Values estimated by a neural network for possibly hypothetical materials

Crystal & Symmetry & Theory & Abbe value \\
\hline
RbYCoBr6 & No. 5 & ML-r²SCAN+U+rVV10 shifted to the HSE06 gap & 28 \\